Rough figures, taken from calculations and perturbed at random

formula, case, method, transition level below conduction band (-1/-3) [eV]
monoclinic HfO2, nearest-neighbour pair of Sr occupying one Hf site and an extra H atom between lattice sites, approximate HSE06, 1.21